Crystal  Symmetry  Case  Method  Remark  Formation energy with Fermi level in mid gap [eV]
K2TeSe2  Cmc2_1  silver on the tellurium site (Ag_Te), at the allowed chemical potentials that minimize its formation energy  ML-r2SCAN+rVV10 with HSE06 band edges  further charges may be stable  0.82
Mg3CdZn12S16  I-43m  scandium on the zinc site (Sc_Zn), at the allowed chemical potentials that minimize its formation energy  ML-r2SCAN+rVV10 with HSE06 band edges  further charges may be stable  0.65